At the ML-r²SCAN+rVV10 with HSE06 band edges level, R-3 CaSnO3(10-14) on R-3m RbNdSe2(10-11) (remark: 4f levels left out) shows a valence band offset ΔE_v (positive if lower in RbNdSe2) of -2.40 eV.
At the ML-r²SCAN level, AlGaN2(0001) covered by Co2Si shows an interfacial energy of 2.23 J/m².
At the ML-r²SCAN level, Si(110) covered by Er5Si3, with interfacial Te shows an interfacial energy of 0.30 J/m².
According to ML-r²SCAN+rVV10, a bilayer of ReO3F (remark: this method failed a lab check) has a separation work of 0.289 J/m².